According to an ML model of the study of a defect (r2SCAN, against HSE06's band edges), a gallium interstitial (Ga_{i}) in Zn2SiO4-II (remark: further charges may be stable) has a formation energy of the defect with the Fermi level at mid-gap, under growth conditions that favour it of 2.08 eV.
At the ML-HSE06 level, a Ba3ScBi3(001) slab (space group No. 14) (from the bulk band edges) shows an ionization potential (IP) of 3.28 eV.
According to ML-r2SCAN+rVV10, a BaSrSiSe4(010) slab (space group No. 11) (from the bulk band edges) has an ionization potential (IP) of 5.85 eV.
At the ML-r²SCAN level, Na6LiNb4BrO13 (space group R-3) (remark: without LO-TO splitting) shows a highest phonon wavenumber at q = 0 (without LO–TO splitting) of 821 cm-1.
According to ML-r²SCAN, amorphous SiO2/HfO2 with an oxide layer of 75% Sc and 25% Y (remark: a learned potential made the glass; this method failed a lab check; the HfO2 is largely crystalline) has a threshold voltage shift ΔV_th of -0.188 V.
According to ML-r2SCAN+rVV10, K(110) in contact with C(111) (diamond structure) (remark: this method failed a lab check) has a separation work of 0.67 J/m2.
At the ML-r²SCAN level, ScVO2(TeO3)2 (space group No. 14) shows an effective hole mass of 3.3 m₀.
According to an ML model of the study of a defect (r2SCAN, against HSE06's band edges), Ho on Mo's site in MoO3 (space group P21/c) (remark: further charges may be stable) has a formation energy of the defect with the Fermi level at mid-gap, under growth conditions that favour it of 4.73 eV.
According to ML-r²SCAN, the (110) surface of BaCa3Ti4O12 (space group I4mm) has an ionization potential (IP) of 5.97 eV.
According to ML-r2SCAN with HSE06's shift, non-crystalline Ge64S21Te15 (remark: a learned potential made the glass; this method failed a lab check) has an estimated E_g (Tauc) of 0.41 eV.
At the ML-r²SCAN level, an Al2MgCu3(10-12) slab (space group No. 164) shows a surface energy σ of 1.15 J/m2.
According to ML-HSE06, Sn3SiO5 (space group No. 5) has an estimated band gap E_g of 2.15 eV.
According to ML-HSE06 + spin-orbit coupling, GaAs/Si0.34375Ge0.5625Sn0.09375 on GaSb(001) (remark: this method failed a lab check) has a valence band discontinuity ΔE_v (positive if higher in the first layer) of -0.26 eV.
At the ML-r2SCAN+rVV10 level, NiAl(110) in contact with Pd-terminated PdCoO2(0001) (delafossite type) (remark: this method failed a lab check) shows a separation work of 4.77 J/m2.
According to ML-r²SCAN, Ag2CaGeSe4 (space group I-42m) (temperature: 300) has a directionally averaged lattice thermal conductivity κ_l at room temperature for a monoisotopic composition (Peierls–Boltzmann equation, r2SCAN) of 0.40 W/mK.
According to an ML model of the study of adsorption in HSE06 (starting from r2SCAN's structures), a BaSi3(10-10) slab (space group No. 194) has an adsorption energy E_ads of O at the HSE06 level of -0.78 eV.
According to ML-r2SCAN+rVV10, PbGeS2 (space group No. 26) has a formation energy from the elements of -0.49 eV/atom.
According to ML-r2SCAN+rVV10 with HSE06 band edges, Ir(001) in contact with Si2N2O(010) (sinoite type) has an n-type SBH of 4.46 eV.
At the ML-r2SCAN+rVV10 level, a ZrPb(041) slab (space group No. 63) shows a surface energy σ of 1.02 J/m2.
At the ML-r2SCAN+U level, ZnGa8V7O24 (space group No. 164) shows an effective hole mass of 7.8 m₀.
According to ML-r²SCAN, amorphous Si53Zr26Ge21 oxide (remark: a learned potential made the glass) has a static dielectric constant of 6.87.
At the ML model of a dielectric-dependent hybrid + spin-orbit coupling level, the KSb0.25Nb0.75O3–PbSnO3 heterointerface on a (001) PbZrO3 substrate (remark: this method failed a lab check) shows a conduction band discontinuity ΔE_c (positive if higher in the second layer) of 0.44 eV.
At the ML-r2SCAN+rVV10 level, La2PbTe (space group P4/mmm) shows a Drude plasma frequency of 2.27 eV.
At the ML-r2SCAN+rVV10 level, the (01-12) surface of Sn2GePb2S5 (space group R3c) shows an ionization potential (IP) of 4.72 eV.
According to ML-HSE06, Co6OF11 (space group No. 1) has an estimated band gap E_g of 2.41 eV.
According to ML-r²SCAN, Ca2MgNbSiSn (space group P3m1) has a rigidity modulus of 34.5 GPa.
According to ML-r2SCAN+rVV10 with HSE06 band edges, Sc2S3(001) with a BeSe(110) overlayer has a valence band discontinuity ΔE_v (positive if higher in the film) of 0.39 eV.
At the ML-r2SCAN+rVV10 with HSE06 band edges level, FePt(001) on CaTa4O11(11-20) (remark: this method failed a lab check) shows an n-type SBH of 1.05 eV.
At the ML-HSE06 + spin-orbit coupling level, the Ga0.6875In0.3125As–Ga0.9375In0.0625As heterointerface on a (001) GaAs substrate (remark: this method failed a lab check) shows a valence band discontinuity ΔE_v (positive if higher in the first layer) of 0.11 eV.
According to ML-r2SCAN+U, K2PCuF6 (space group No. 139) has an estimated band gap E_g of 1.48 eV.
At the ML-r²SCAN level, an Ag3CuRh2O6(001) slab (space group No. 12) shows a surface energy σ of 1.15 J/m2.
At the ML-HSE06 level, double perovskite La2MgPtO6 shows an estimated band gap E_g of 3.88 eV.